All values below are estimates from a machine-learned model of what the named method would give, not calculations or measurements. Some random noise has been added.

Within the surrogate r2SCAN approximation, the relaxed separation work for the Au(111)-on-TiN(110) (rock salt structure) interface carrying 2.0e14 atoms/cm² of B (remark: not checked against measurements) takes the value 2.0 J/m2.
Based on surrogate r2SCAN, the relaxed separation energy per unit area for the CuAu(101)/rutile-type SnO2(101) interface after the addition of 8.8 C atoms per square nanometre (remark: not checked against measurements) is estimated at about 0.14 J/m2.
Modelling an interface holding F at 3.8 atoms per nm² between Nb(110) and FeB-type HfSi(210) (remark: this method has passed no lab check, and failed one on pairs that react) with surrogate r2SCAN+rVV10, one finds that the interfacial work of separation (both surfaces relaxed, impurity retained by the one that binds it more strongly) is 2.4 J/m².
Going by surrogate r2SCAN+rVV10, the relaxed work of separation (cost per unit area of detaching the film, with the impurity on the more favourable face) for a film of Pt(001) on TiSi2(001) (C54 structure) with 6.8e14 atoms/cm² of Mn at the interface (remark: this method has passed no lab check, and failed one on pairs that react) should be 5.13 J/m².
In surrogate r2SCAN+rVV10, the relaxed film-substrate work of separation associated with Ru(0001) on Zr-ended CaZrO3(010) (orthorhombic perovskite structure) with F at an areal density of 8.3 nm^-2 trapped beneath the film (remark: this method failed a lab check: a work of adhesion's change between two substrates) is about 1.81 J/m2.
